# ML estimates for known or invented materials (not first-principles results)

* Rb2In4Se7 (rubidium indium selenide) [P31c], calculated at 300 K: ML-r2SCAN+rVV10 κL (isotopically pure) 0.5 W/mK
* AlSi4RuWN5 [Pmma], calculated at 300 K: ML-r2SCAN κL (isotopically pure) 74 W/mK
* monoclinic lithium hexafluorotitanate(III), calculated at 300 K: ML-r2SCAN κL (isotopically pure) 2.3 W/mK
* Li2CaSiTe4 [I-42m], temperature: 300: ML-r2SCAN+rVV10 isotopically pure average lattice thermal conductivity at room temperature (r2SCAN, BTE) 1.2 W/mK
* CdZnBr4 (cadmium zinc bromide) [I41cd], temperature: 300: ML-r2SCAN+rVV10 isotopically pure average lattice thermal conductivity at room temperature (r2SCAN, BTE) 0.3 W/mK
* Dy2ZrS5 (dysprosium zirconium sulfide) [Pnma]: ML-r2SCAN+rVV10 isotopically pure average lattice thermal conductivity at room temperature (r2SCAN, BTE) 4 W/mK
* KLiZnS2 (potassium lithium zinc sulfide) [I-4m2]: ML-r2SCAN+rVV10 isotopically pure average lattice thermal conductivity at room temperature (r2SCAN, BTE) 2.7 W/mK
* La2YAlS6 (lanthanum yttrium aluminum sulfide) [Cmc21], temperature: 300: ML-r2SCAN+rVV10 isotopically pure average lattice thermal conductivity at room temperature (r2SCAN, BTE) 2.6 W/mK